Machine-learning estimates, not calculations

ML-r2SCAN+rVV10 run on P42/mnm MoO2(101) on P63/mmc Zr(10-10) finished: work of separation = 4.35 J/m²
ML-r2SCAN+rVV10 run on orthorhombic Mo2C(101)/orthorhombic SrSi6N8(110) junction (remark: this method failed a lab check: work of separation) finished: work of separation = 3.39 J/m²
ML-r2SCAN+rVV10 run on cubic ScAl3(111)/C15 PrPt2(111) junction finished: work of separation = 3.47 J/m²
ML-r2SCAN+rVV10 run on L12 Ni3Si(111)/cubic ZnTe(111)B junction (remark: this method failed a lab check: work of separation) finished: work of separation = 1.28 J/m²
ML-r2SCAN+rVV10 run on tetragonal ZrAl3(101)/hexagonal WB2(0001) junction finished: work of separation = 4.21 J/m²
ML-r2SCAN+rVV10 run on Pt3Sn(111) bonded to VSi-terminated V3Si(001) (remark: this method has passed no lab check, and failed one on pairs that react) finished: work of separation = 4.02 J/m²
ML-r2SCAN+rVV10 run on cubic Ir(100)/tetragonal Pt2Si(100) junction finished: work of separation = 4.31 J/m²
ML-r2SCAN+rVV10 run on orthorhombic CrB(010)/cubic Ge(100) junction (remark: this method failed a lab check: work of separation) finished: work of separation = 3.91 J/m²
ML-r2SCAN+rVV10 run on tetragonal CuAl2(101)/bcc Cr(100) junction finished: work of separation = 3.09 J/m²
ML-r2SCAN+rVV10 run on P63/mmc Be(10-11) on F-43m GaAs(111)A (remark: this method failed a lab check: work of separation) finished: work of separation = 1.23 J/m²
ML-r2SCAN+rVV10 run on orthorhombic LaInO3(100)/orthorhombic InS(100) junction finished: work of separation = 0.68 J/m²
ML-r2SCAN+rVV10 run on Rh(001) bonded to CaMoO4(001) (remark: this method failed a lab check: a work of adhesion's change between two substrates) finished: work of separation = 1.18 J/m²
ML-r2SCAN+rVV10 run on body-centered tetragonal Pa(110)/rhombohedral Al2O3(0001) junction (remark: this method failed a lab check: work of separation) finished: work of separation = 2.23 J/m²
ML-r2SCAN+rVV10 run on CaF2-type NiSi2(111)/cubic RuAl(111) junction finished: work of separation = 5.29 J/m²
ML-r2SCAN+rVV10 run on tetragonal AgAlSe2(101)/rhombohedral CuFeO2(01-12) junction finished: work of separation = 1.26 J/m²
ML-r2SCAN+rVV10 run on tetragonal TiAl(001)/face-centered cubic Rh(100) junction finished: work of separation = 6.55 J/m²
ML-r2SCAN+rVV10 run on body-centered cubic W(111)/rhombohedral NiS(11-20) junction finished: work of separation = 3.84 J/m²
ML-r2SCAN+rVV10 run on B1 ErAs(100)/polar orthorhombic ZrO2(100) junction (remark: this method failed a lab check: work of separation) finished: work of separation = 1.09 J/m²
ML-r2SCAN+rVV10 run on α-Tl(10-10)/orthorhombic MoP2(010) junction finished: work of separation = 1.11 J/m²
ML-r2SCAN+rVV10 run on FeB-type TiB(001)/tetragonal SrHBr(001) junction (remark: this method failed a lab check: work of separation) finished: work of separation = 0.69 J/m²
ML-r2SCAN+rVV10 run on Cu(111) on WB(110) (α-MoB structure) (remark: this method has passed no lab check, and failed one on pairs that react) finished: work of separation = 3.44 J/m²
ML-r2SCAN+rVV10 run on hexagonal YSi2(10-10)/tetragonal InGaP2(100) [zincblende (110)] junction (remark: this method failed a lab check: work of separation) finished: work of separation = 1.02 J/m²
ML-r2SCAN+rVV10 run on monoclinic Pt3Si(11-1)/tetragonal VNi3(112) junction finished: work of separation = 4.42 J/m²
ML-r2SCAN+rVV10 run on tetragonal HfH2(101)/orthorhombic V2B3(111) junction finished: work of separation = 3.34 J/m²
ML-r2SCAN+rVV10 run on P6/mmm ScB2(0001) on Pm-3n W(111) finished: work of separation = 6.34 J/m²
ML-r2SCAN+rVV10 run on Ag(001) on W2C(101) (ζ-Fe2N structure) (remark: this method has passed no lab check, and failed one on pairs that react) finished: work of separation = 2.63 J/m²
ML-r2SCAN+rVV10 run on Fm-3m InTe(100) on R-3m Bi4Se3(0001) finished: work of separation = 0.38 J/m²
ML-r2SCAN+rVV10 run on orthorhombic IrSi(101)/cubic Xe(100) junction (remark: this method failed a lab check: work of separation) finished: work of separation = 0.24 J/m²
ML-r2SCAN+rVV10 run on P-421c Pd4S(001) on F-43m ZnS(100) (remark: this method failed a lab check: work of separation) finished: work of separation = 2.37 J/m²
ML-r2SCAN+rVV10 run on cubic NiAl(110)/β-BaCu4S3(010) junction (remark: this method failed a lab check: work of separation) finished: work of separation = 0.64 J/m²
ML-r2SCAN+rVV10 run on Cmc21 Rb2Se3(110) on P-3m1 Er2O2Se(0001) finished: work of separation = 0.4 J/m²
ML-r2SCAN+rVV10 run on P-6m2 NbN(10-10) on Fm-3m TaC(100) finished: work of separation = 1.34 J/m²